Estimates, from a fitted model

# ML-estimated total thermal conductivity [W/m·K]; ML-estimated bulk modulus [GPa]; ML-estimated highest phonon frequency [cm^-1]
KAg2I3 | 0.19 13.1 150
GePd2Se4 | 2.4 34.6 290
Ho3Co5O12 | 6.2 197 720
BeSiP2 | 65 105 610
AsCoCr | 3.6 145 320
trifluorophosphine (PF3) | 1.7 5.1 910
KInO2 | 5.9 98 480
SrCoSb | 2.5 56 230
Rb2Pr3S5O12F13 | 1.0 29.1 1100
Li0.32Al4GeO7.68 | 6.5 170 950
Cd2SnSe3 | 0.71 43.3 180
NbVO5 | 3.8 80 990
ScCoSb | 4.6 109 270
CeOAlS2 | 2.0 95 610
Tm2CoAs2 | 1.8 95 250
GaZrSb | 16 92 240
Ba6Ti2Al3In3O19 | 1.9 124 780
Zn0.8Cd0.2In2Te4 | 1.6 30.5 180
Al0.94B0.06N | 22 217 860
Zn0.2In0.5Sb0.8Se0.5 | 1.7 35.7 210
TbIn2Ru2 | 18 113 250
ErAuAs2 | 13 95 200
GaFe2Ag | 19 124 240
As2Br3F12S3 | 0.9 8.8 780